ML-r2SCAN, with HSE06's ε∞ gives Ca2FeO3Br in P4/nmm, No. 129 a static dielectric constant ε_0 of 16.2. ML-r²SCAN predicts that Ag3GaSiO5 in Pna21, No. 33 has a static dielectric constant ε_0 of 10.2. ML-r2SCAN and HSE06 predicts that double perovskite Sr2EuSbO6 has a static dielectric constant ε_0 of 16.2. ML-r2SCAN and r2SCAN+rVV10 predicts that NH4LiAsO3F in P21/c has a static dielectric constant ε_0 of 5.32. ML-r2SCAN and r2SCAN+rVV10 predicts that Na3YBi2Te6 in C2/m has a static dielectric constant ε_0 of 28.8. ML-r²SCAN predicts that AgPdCaSiS4 in Pc, No. 7 has a static dielectric constant ε_0 of 14.3. ML-r²SCAN gives Al6Cu3Ag9S13 in P1, No. 1 a static dielectric constant ε_0 of 10.7. ML-r2SCAN+U and HSE06 gives Fe2Ag2SeO4F6 in P-1, No. 2 a static dielectric constant ε_0 of 8.5. ML-r²SCAN gives HfZrI8 in P-1 a static dielectric constant ε_0 of 8.3. ML-r2SCAN and r2SCAN+rVV10 predicts that Sn(SeO4)2·2H2O in P21/c has a static dielectric constant ε_0 of 6.27. ML-r2SCAN and HSE06 predicts that Li3FeN2 in Ibam, No. 72 has a static dielectric constant ε_0 of 11.9. ML-r²SCAN gives CsLaMo2O8 in P2/c, No. 13 a static dielectric constant ε_0 of 10.4. ML-r2SCAN and HSE06 predicts that Ag2CaZr2F14 in C2/m, No. 12 has a static dielectric constant ε_0 of 8.7. ML-r2SCAN+rVV10 gives Sb4O5Cl2 in P-1 a static dielectric constant ε_0 of 25.6. ML-r2SCAN and HSE06 predicts that BaBeWS4 in Pmn21, No. 31 has a static dielectric constant ε_0 of 11.9. ML-r²SCAN predicts that Ra2ScNbO6 in Fm-3m, No. 225 has a static dielectric constant ε_0 of 48.4. ML-r2SCAN+U+rVV10 and PBEsol+U gives MnInI3 in Pnma, No. 62 a static dielectric constant ε_0 of 21.1. ML-r2SCAN+U, with HSE06's ε∞ gives columbite-type NiNb2O6 a static dielectric constant ε_0 of 23.6. ML-r2SCAN and r2SCAN+rVV10 predicts that PdSiO4 in C2/m, No. 12 has a static dielectric constant ε_0 of 9.6. ML-r²SCAN predicts that BiAu3S6 in P21/c has a static dielectric constant ε_0 of 24.5. ML-r2SCANh predicts that Be2HgZn2Se5 in I-4m2, No. 119 has a static dielectric constant ε_0 of 10.4. ML-r²SCAN gives LaBiZnO4 in C2/c a static dielectric constant ε_0 of 22.3. ML-r²SCAN gives SrMg3GeN4 in P42/m, No. 84 a static dielectric constant ε_0 of 16.1. ML-r2SCAN and r2SCAN+rVV10 gives AgYTeSe in Cc a static dielectric constant ε_0 of 15.5.